At the ML-HSE06, on the structure from r2SCAN+U level, LiCa₂Mg₁₂Ni₄AlO₂₀ (space group P1̄, #2) shows an electronic contribution to the dielectric constant of 3.40. At the ML-r2SCAN+rVV10 with HSE06 band edges level, a hexagonal ScB₂ (101̄1) contact on triclinic HfZrO₄ (001) [baddeleyite (001)] (remark: this method failed a lab check) shows a Schottky barrier to the conduction band of 1.17 eV. According to ML-r2SCAN+rVV10 with HSE06 band edges, phosphorus-site arsenic (AsP) in Rb₅SnP₃ (space group Pnma, #62) (optimal growth conditions for forming the defect) (remark: further charges may be stable) has a defect formation enthalpy with the Fermi energy at midgap of -0.03 eV. According to ML-r2SCAN+U, BaCr3(P2O7)2 (space group P21/c) (remark: without LO-TO splitting) has a highest phonon wavenumber at q = 0 (without LO–TO splitting) of 1261 cm^-1. According to ML-HSE06+D3, K2Te5 (space group C2/m) has an enthalpy of formation of -0.56 eV atom⁻¹. At the ML-r²SCAN level, Ba₃Pt₂Ga (space group P3̄m1, #164) shows an elastic shear modulus of 9.6 GPa. At the ML-r²SCAN level, Na₄P₂S₆·4H₂O (space group P2₁/c, #14) (remark: without LO-TO splitting) shows a highest phonon wavenumber at q = 0 (without LO–TO splitting) of 3578 cm^-1. At the ML-r2SCAN+rVV10 level, Y₈Ti₄Se₂₁O₇ (space group Pnma, #62) shows a hole effective mass m_p* of 1.45 m₀. At the ML-r2SCAN+rVV10 level, amorphous 73.4TiO₂–13.9Ga₂O₃–12.7Lu₂O₃ (mol%) (remark: a learned potential made the glass) shows a modulus of elasticity in tension of 118 GPa. According to ML-r2SCAN, quasi-harmonic to first order, Cu₃Si (space group Pm3̄m, #221) has an average linear CTE at 300 K (r2SCAN) of 16.8 10⁻⁶/K. At the ML-r2SCAN with hybrid band edges level, amorphous La2O3 on Ga2AsP (remark: a learned potential made the glass; this method failed a lab check) shows a conduction band offset (barrier for electrons) of 1.48 eV. According to ML-r²SCAN, Fe₆₃Co₁₄Ni₁₄P₉ amorphous alloy (remark: a learned potential made the glass) has a formation energy per atom (E_form) of -0.02 eV atom⁻¹. According to ML-r2SCAN+U, Al₂GaCoB₄O₁₂ (space group I4/mmm, #139) has an enthalpy of formation of -2.58 eV atom⁻¹. According to ML-r²SCAN, Lu₄SiGe₂ (space group C2/c, #15) has a bulk modulus K of 78 GPa. At the ML-HSE06 + spin-orbit coupling level, InₓAl₁₋ₓAs (x = 0.4375)/AlP on Al₀.₉₃₇₅Ga₀.₀₆₂₅As(001) (remark: this method failed a lab check) shows a CBM of the second layer relative to the first layer of -0.51 eV. At the ML-r2SCAN+U+rVV10 level, CoF₂ (space group R3̄m, #166) (remark: without LO-TO splitting) shows a highest phonon wavenumber at q = 0 (without LO–TO splitting) of 457 cm^-1. According to ML-r²SCAN, the (101) SrLi₆V₄Co₂SbN₉ surface (space group I4/mmm, #139) has a work function φ of 3.09 eV. According to ML-r²SCAN, a V₃Ir/BeTe (110) stack has an interfacial energy γ of 1.61 J/m^2. At the ML-r2SCAN+rVV10 level, amorphous Sb22Ge7Ag7Se64 (remark: a learned potential made the glass) shows a formation energy per atom (E_form) of -0.13 eV atom⁻¹. According to ML-r2SCAN+rVV10, the (001) surface of MgAg2Te2 (space group C2) (from the bulk band edges) has an ionisation energy of 5.34 eV. At the ML-r²SCAN level, Cs2NaAlF6 (space group R-3m) shows a hole effective mass m_p* of 16.7 m₀. At the ML-r2SCAN+rVV10 with HSE06 band edges level, Rh(111) on MgTiO3(10−14) (ilmenite structure) shows a Schottky barrier to the conduction band of 1.54 eV. According to ML-r²SCAN, a dilute Ti solute in Ag (space group Fm3̄m, #225) has an enthalpy of solution from the pure element of 0.60 eV. According to ML-GGA-PBEsol, Sb₅In₂Se₂ (space group Cmce, #64) has an elastic shear modulus of 14.0 GPa. According to ML-r²SCAN, NpCl₂ (space group Fm3̄m, #225) has a resistivity ρ at 300 K of 89 μΩ cm. According to ML-r²SCAN, the Ta host with Hg solute at T = 900 K has a grain boundary segregation free energy of -0.48 eV. According to ML-r²SCAN, Ga₄AuIr₃ (space group Pmm2, #25) has an enthalpy of formation of -0.36 eV atom⁻¹. At the ML-HSE06 + spin-orbit coupling level, Al0.1875Ga0.8125N/Mg0.125Cd0.125Zn0.75O on ZnO(0001) (remark: this method failed a lab check) shows a CBM of the second layer relative to the first layer of -0.68 eV. At the ML-r²SCAN level, BaCa2Ga6 (space group P6/mmm) shows a bulk modulus K of 48.4 GPa. At the ML-r2SCAN+rVV10 with HSE06 band edges level, rhombohedral B₆P (0001) on rock-salt MgO (100) shows a VBM of the film relative to the substrate of 0.44 eV. According to ML-r2SCAN+rVV10 with HSE06 band edges, Fd-3m C(111) on R-3c LaAlO3(10-14) has a VBM of the film relative to the substrate of 2.02 eV. At the ML-HSE06 + spin-orbit coupling level, Si0.375Ge0.625/Si0.75Ge0.125Sn0.125 on Si0.25Ge0.75(001) (remark: this method failed a lab check) shows a VBM of the first layer relative to the second layer of 0.10 eV.